# A fitted model's guesses (not calculations)

[ML-r2SCAN, quasi-harmonic to first order] MgIn12Bi3 (P4/mmm): αV/3 at 300 K (r2SCAN) = 23.5 ×10⁻⁶ K⁻¹
[ML-r2SCAN+rVV10 and HSE06] Bi(AsF6)F2 (P21/m): static dielectric constant = 10.6
[ML-r2SCAN+rVV10 with HSE06 band edges] Os(0001)/GaPO4(01−12) (berlinite type) stack: ΦBn = 2.72 eV
[ML-r2SCAN+D3] amorphous Ge0.48Se0.45Sb0.07 (remark: a learned potential made the glass): predicted band gap Eg excluding band-tail states = 1.33 eV
[ML-HSE06 hybrid DFT] Ca2ZnO3 (P-3m1), N on O's site (remark: further charges may be stable): (-/0) acceptor level above the valence band = 1.98 eV
[ML-r2SCAN+U] Fe4O3(SbO4)2 (P-1), (10-2) facet: surface energy γ = 0.82 J m-2
[ML-r2SCAN+rVV10] CuAu(101)/Ti-terminated Ti5Si3(10−11) (Mn5Si3 type) stack (remark: this method failed a lab check): interfacial cleavage energy = 3.23 J m-2
[ML-HSE06 hybrid DFT] Na6Dy2SnBi4P (P-3m1) (remark: 4f levels left out): predicted band-gap energy = 0.00 eV
[ML-r2SCAN meta-GGA] Ra2Nb5Hf9 (P4/mmm), Ra and Nb on each other's sites, charge: 0: formation energy of a pair of neighbouring anti-site defects = 2.81 eV
[ML-r2SCAN meta-GGA] Sc2NiCu (Fm-3m): plasma energy = 5.72 eV
[ML-r2SCAN+rVV10] film of PtSi(100) (Pnma) on AlSb(110) (F-43m) (remark: this method failed a lab check): work of separation (WoS) = 1.70 J m-2
[ML-r2SCAN+rVV10] Fd-3m MgRh2O4(100) on Pnnm PtO2(010) (remark: this method failed a lab check): work of separation (WoS) = 3.25 J m-2
[an ML model of a dielectric-dependent hybrid + spin-orbit coupling] BiSc0.5Al0.5O3/Ba0.5Ca0.5Hf0.25Ti0.75O3 interface on Ba0.5Pb0.5TiO3(001) (remark: this method failed a lab check): VBO (BiAl0.5Sc0.5O3 − Ba0.5Ca0.5Hf0.25Ti0.75O3) = 0.82 eV
[ML-r2SCAN meta-GGA] Tm8Mg4ZrIn4N2 (R-3m): K0 = 72 GPa
[ML-r2SCAN meta-GGA] MgAl2Si2O8 (I4mm), neutral O monovacancy (V_O), oxygen-rich environment: formation energy E_f = 6.09 eV
[ML-r2SCAN+rVV10 with HSE06 band edges] As2Se3(010) (P21/c) with a BaPdS2(010) (Cmcm) overlayer: VBO (BaPdS2 − As2Se3) = 0.56 eV
[ML-r2SCAN+rVV10 with HSE06 band edges] Rh(001)/KCl(001) (rock salt type) stack: ΦBn = 2.60 eV
[ML-HSE06 hybrid DFT] RaLaF5 (C2/c): predicted band-gap energy = 9.13 eV
[ML-HSE06 + spin-orbit coupling] GaSb/ZnTe0.8125Se0.1875 interface on Zn0.125Cd0.875Se(001) (remark: this method failed a lab check): CBO (ZnSe0.1875Te0.8125 − GaSb) = 0.30 eV
[ML-r2SCAN meta-GGA] Y2PPo (R-3m): formation energy = -1.61 eV/atom
[ML-r2SCAN meta-GGA] AlRe on amorphous Al2O3 (remark: a learned potential made the glass): unrelaxed Wad = 1.86 J m-2
[ML-r2SCAN meta-GGA] Sc5Al2Ge (I4/mcm): formation energy = -0.51 eV/atom
[ML-r2SCAN meta-GGA] VRhGa2 (C2/m), (101) facet: electron work function = 4.45 eV
[ML-r2SCAN+rVV10] amorphous As0.89P0.11 (remark: a learned potential made the glass): mass density = 4.57 g/cm3